Estimated by a model fitted to DFT

compound & symmetry & system & theory & remark & result \\
\hline
bixbyite indium oxide & Ia-3 & phosphorus-scandium pair (P$_{\mathrm{O}}$–Sc$_{\mathrm{In}}$) & ML-estimated HSE & - & binding energy (positive if they attract) (P_O(+5) + Sc_In(0) → P_O–Sc_In(+5)) 0.43 eV \\
hexagonal lanthanum oxide & P-3m1 & sulfur-cobalt pair (S$_{\mathrm{O}}$–Co$_{\mathrm{i}}$) & ML-predicted HSE & shallow levels aren't counted & transition level above valence band (+8/+7) 0.64 eV \\
diamond cubic silicon & Fd-3m & gold-rhenium pair (Au$_{\mathrm{Si}}$–Re$_{\mathrm{Si}}$) & ML-predicted HSE & - & binding energy (positive if they attract) (Au_Si(0) + Re_Si(+1) → Au_Si–Re_Si(+1)) 1.68 eV \\
monoclinic zirconia & - & zirconium-site magnesium complexed with vanadium at an interstitial site & ML-HSE & - & binding energy (positive if they attract) (Mg_Zr(0) + vanadium_i(+3) → Mg_Zr–vanadium_i(+3)) 0.9 eV \\
IGZO & P2/m & barium-scandium pair (Ba$_{\mathrm{In}}$–Sc$_{\mathrm{In}}$), ordered alloy structure & ML-estimated HSE & shallow levels aren't counted & transition level above valence band (0/-1) 0.81 eV \\
zinc blende indium phosphide & F-43m & carbon-hafnium pair (C$_{\mathrm{In}}$–Hf$_{\mathrm{In}}$) & estimated HSE & shallow levels aren't counted & transition level below conduction band (+2/0) 0.39 eV \\
h-BN & P63/mmc & N on B's site next to interstitial Ni & surrogate HSE & shallow levels aren't counted & transition level below conduction band (+2/+1) 5.19 eV \\
zinc-blende ZnSe & F-43m & Sn on Zn's site next to interstitial O & estimated HSE & shallow levels aren't counted & transition level above valence band (+2/0) 1.57 eV \\
wurtzite gallium nitride & - & arsenic-fluorine pair (As$_{\mathrm{N}}$–F$_{\mathrm{N}}$) & ML-HSE & shallow levels aren't counted & transition level below conduction band (+2/0) 0.83 eV \\
ZnO & P63mc & Ru migration by the interstitial mechanism, wurtzite, charge +2 & ML-r²SCAN & - & migration barrier 1.46 eV \\
zircon-type ZrSiO$_{4}$ & I4$_{1}$/amd & diffusion of oxygen-site chlorine via oxygen vacancies, q=+1 & surrogate r²SCAN & - & migration barrier 4.13 eV \\
HfO2 & Pca21 & Mg on Hf's site next to interstitial Na & ML-HSE & - & binding energy (positive if they attract) (Fermi level at the conduction band's bottom) 0.26 eV \\
cubic diamond (carbon) & - & beryllium-gallium pair (Be$_{\mathrm{C}}$–Ga$_{\mathrm{C}}$) & estimated HSE & shallow levels aren't counted & transition level above valence band (-1/-2) 4.91 eV \\
cubic Y2O3 & Ia-3 & Ag on Y's site next to a vacancy of Y & estimated HSE & shallow levels aren't counted & transition level above valence band (-3/-4) 2.45 eV \\
ceria (CeO$_{2}$) & - & lithium-phosphorus pair (Li$_{\mathrm{Ce}}$–P$_{\mathrm{O}}$) & ML-HSE & shallow levels aren't counted & transition level above valence band (-2/-3) 2.79 eV \\
alpha-quartz silica & P3$_{2}$21 & boron-strontium pair (B$_{\mathrm{Si}}$–Sr$_{\mathrm{Si}}$) & ML-HSE & shallow levels aren't counted & transition level below conduction band (0/-1) 5.29 eV \\
rock salt magnesium oxide & Fm-3m & Cl$_{\mathrm{i}}$ diffusion, q=+1 & estimated HSE & - & migration barrier 1.43 eV \\
cuprite cuprous oxide & Pn-3m & Ge$_{\mathrm{i}}$ diffusion, q=+2 & ML-r²SCAN & - & migration barrier 0.69 eV \\
4H-SiC & P63mc & Al on C's site next to vanadium (V, which isn't a vacancy) on Si's site & ML-HSE & shallow levels aren't counted & transition level above valence band (+3/+2) 0 eV \\
anatase TiO2 & I41/amd & Cu on Ti's site next to Sc on Ti's site & ML-HSE & - & binding energy (positive if they attract) (Cu_Ti(0) + Sc_Ti(+1) → Cu_Ti–Sc_Ti(+1)) 0.66 eV \\
α-germanium & - & beryllium-fluorine pair (Be$_{\mathrm{Ge}}$–F$_{\mathrm{i}}$) & estimated HSE & - & binding energy (positive if they attract) (Be_Ge(-2) + F_i(+1) → Be_Ge–F_i(-1)) 1.25 eV \\
alpha-tin monoxide & - & yttrium-copper pair (Y$_{\mathrm{Sn}}$–Cu$_{\mathrm{i}}$) & estimated HSE & - & binding energy (positive if they attract) (between neutral defects) -0.12 eV \\
beta-silicon nitride & P6$_{3}$/m & lanthanum-silicon pair (La$_{\mathrm{Si}}$–Si$_{\mathrm{i}}$) & estimated HSE & - & binding energy (positive if they attract) (Fermi level at the conduction band's bottom) -0.19 eV \\
ZB gallium arsenide & - & silver-iron pair (Ag$_{\mathrm{Ga}}$–Fe$_{\mathrm{i}}$) & surrogate HSE & - & binding energy (positive if they attract) (Fermi level at the valence band's top) 0.51 eV \\
ordered zinc blende In$_{0.5}$Ga$_{0.5}$As & P-4m2 & Ru$_{\mathrm{i}}$ diffusion, q=+4 & estimated HSE & - & migration barrier 1.5 eV \\
tetragonal strontium titanate & - & silver-silicon pair (Ag$_{\mathrm{Ti}}$–Si$_{\mathrm{Ti}}$) & surrogate HSE & - & binding energy (positive if they attract) (Ag_Ti(0) + Si_Ti(0) → Ag_Ti–Si_Ti(0)) 0.29 eV \\
Ni & Fm-3m & N migration by the vacancy mechanism, fcc, on Ni's site, paired with a vacancy of Ni & ML-predicted r²SCAN & - & migration barrier 1.17 eV \\
fcc gold & Fm-3m & diffusion of gold-site rhenium via gold vacancies & ML-r²SCAN & - & migration barrier 1.4 eV \\
rhombohedral lithium tantalate & R3c & As$_{\mathrm{i}}$ diffusion, q=+3 & ML-r²SCAN & - & migration barrier 1.82 eV \\
rhombohedral lanthanum aluminate & R-3c & H$_{\mathrm{i}}$ diffusion, q=-1 & ML-estimated HSE & - & migration barrier 0.9 eV \\
zinc blende ZnS & F-43m & Al$_{\mathrm{i}}$ diffusion, q=+3 & ML-HSE & - & migration barrier 1.61 eV \\
α-quartz GeO2 & P3121 & Se on O's site next to W on Ge's site & ML-estimated HSE & shallow levels aren't counted & transition level above valence band (+2/+1) 2.73 eV \\